ML-r2SCAN+rVV10 predicts that amorphous Ge85Zn15 oxide (remark: a learned potential made the glass) has a density of 3.95 g/cm³.

ML-DFT (r2SCAN) predicts that the crystalline Ta3PbC4/amorphous Al2O3 interface, interfacial oxygen 7 nm⁻² (remark: a learned potential made the glass; this method failed a lab check) has an effective work function of 4.41 eV.